Formula & Space group & System & Method & Remark & Result \\
\hline
Sr$_{2}$YCu$_{2}$PSe$_{7}$ & Imm2 & - & ML-r2SCAN and r2SCAN+rVV10 & - & electronic permittivity 7.59 \\
(113)-oriented KLa$_{4}$GeTe$_{4}$ surface & P2/m & - & ML-r2SCAN+rVV10 & - & surface energy 0.55 J/m² \\
BaZnPbGe & I4/mmm & - & ML-r2SCAN+rVV10 & - & formation energy -0.41 eV per atom \\
Ga₁₀CdMnTi₃La₂ & Cmce & - & ML-GGA-PBEsol & - & predicted band gap 0.00 eV \\
Mg10AlGaHg3S16 & P212121 & - & ML-r2SCAN+rVV10 & - & formation energy -1.26 eV per atom \\
Hf$_{0.8}$Ba$_{0.2}$O$_{1.8}$/ML WS$_{2}$ insulator-semiconductor interface & - & - & ML-r2SCAN with hybrid band edges & a learned potential made the glass; this method failed a lab check & electron barrier 2.70 eV \\
Li$_{2}$YSbS$_{4}$ & Imma & S vacancy ($\mathrm{V_{S}}$), at the chemical potential limit most favorable to the defect & ML-r2SCAN+rVV10 with HSE06 band edges & further charges may be stable & formation energy with Fermi level in mid gap 1.93 eV \\
TiN (100)–ML PdSe$_{2}$ interface & - & - & ML-r2SCAN+rVV10 with HSE06 band edges & this method failed a lab check & electron barrier 0.66 eV \\
CaY$_{2}$SnO$_{6}$ & R$\bar{3}$ & - & ML-r2SCANh & - & electronic permittivity 3.55 \\
film of PdSn on 4H-SiC (0001) & - & - & ML-r2SCAN with HSE06 band edges & this method failed a lab check & electron barrier 1.51 eV \\
Sr$_{0.5}$Pb$_{0.5}$ZrO$_{3}$/SrZr$_{0.75}$Sn$_{0.25}$O$_{3}$ heterojunction (substrate: K$_{0.5}$Ag$_{0.5}$NbO$_{3}$(001)) & - & - & an ML model of a dielectric-dependent hybrid with spin–orbit coupling & this method failed a lab check & hole barrier from the first layer into the second 1.48 eV \\
(110)-oriented ScYRu$_{2}$ surface & Fm$\bar{3}$m & - & ML-r²SCAN & - & work function 3.79 eV \\